Crystal; Symmetry; Functional; Result
orthorhombic YTi2CoSi4Ge; Pnma; ML-DFT-r2SCAN; Ranganathan–Ostoja-Starzewski anisotropy index 0.114
Zr8Br3N3O4; R-3m; ML-DFT-r2SCAN; T_vis of a 10 nm film 32.0 %
ferroelectric orthorhombic hafnium oxide (210) with an orthorhombic silver copper sulfide (100) overlayer; -; ML-r2SCAN+rVV10 with HSE06 band edges; conduction-band edge of AgCuS above that of HfO2 -2.01 eV
orthorhombic ClOF3; P212121; ML-r2SCAN+rVV10 and r2SCAN; band strength A of the most intense IR absorption 506 km/mol